Crystal & Symmetry & System & Theory & Remark & Result \\
\hline
β-Ga₂O₃/β-(Al₀.₆₂₅Ga₀.₃₇₅)₂O₃ interface on β-Al₀.₇₅In₀.₂₅GaO₃(2̄01) & - & - & an ML model of a dielectric-dependent hybrid+SOC & this method failed a lab check & valence band lineup (β-Ga₂O₃ measured from β-Al₁.₂₅Ga₀.₇₅O₃) 0.28 eV \\
Ag5 Mg1 Se1 & P4/mmm & - & ML-r2SCAN meta-GGA & - & shear elastic modulus 21.0 GPa \\
AgTaO₃/YGa₀.₂₅Lu₀.₇₅O₃ interface on KTaO₃(001) & - & - & an ML model of a dielectric-dependent hybrid+SOC & this method failed a lab check & conduction band lineup (YGa₀.₂₅Lu₀.₇₅O₃ measured from AgTaO₃) 2.55 eV \\
Ba1 Hf1 Se3 & P6₃/mmc & neutral Se monovacancy (VSe), at the Se-rich extreme & ML-r2SCAN+rVV10 & - & formation energy 2.29 eV \\
(111) Al1 Fe7 Ga1 Mg1 W6 surface & P4/mmm & - & ML-r2SCAN+rVV10 & - & work function φ 4.37 eV \\
amorphous Ta94La6 oxide & - & - & ML-r2SCAN meta-GGA & a learned potential made the glass & energy of formation per atom -2.86 eV atom⁻¹ \\
kotoite (Mg₃(BO₃)₂) & - & (011) slab & ML-RPBE & - & RPBE ΔE_ads(*H) 1.72 eV \\
tetragonal BaO₂ (001)/orthorhombic CsPbBr₃ (010) interface & - & - & ML-r2SCAN+rVV10 & this method failed a lab check & work of separation 0.42 J/m^2 \\
(101̄) C6 Hf1 Zr5 surface & C2/m & - & an ML model of the study of adsorption in HSE06 (starting from r2SCAN's structures) & - & adsorption energy E_ads of OH calculated with the HSE06 hybrid functional -0.06 eV \\
hexagonal NbN (101̄0)/trigonal Ge₂As₂Te₅ (0001) interface & - & - & ML-r2SCAN+rVV10 & this method failed a lab check & work of separation 0.39 J/m^2 \\
Pb₂Al₂S₅ bilayer & - & - & ML-r2SCAN+rVV10 & this method failed a lab check & work of separation 0.327 J/m^2 \\
ZrAg/β-Ga₂O₃ (100) contact & - & - & ML-r2SCAN meta-GGA & - & specific interfacial energy -3.35 J/m^2 \\
In7 La1 Sn5 & Imm2 & - & ML-r2SCAN meta-GGA & - & shear elastic modulus 10.5 GPa \\
Ca2 Cu1 Sr1 & Cmcm & - & ML-r2SCAN meta-GGA & - & Drude plasma frequency 3.20 eV \\
Ag1 La1 O8 S2 & P3̄m1 & neutral Ag monovacancy (VAg), at the Ag-rich extreme & ML-r2SCAN meta-GGA & - & formation energy 1.49 eV \\
amorphous SiO₂/HfO₂ interface modified by an oxide layer of 75 at.% Sn and 25 at.% Pr on a cation basis & - & - & ML-r2SCAN meta-GGA & a learned potential made the glass; this method failed a lab check; the HfO2 is largely crystalline & threshold voltage shift -0.182 V \\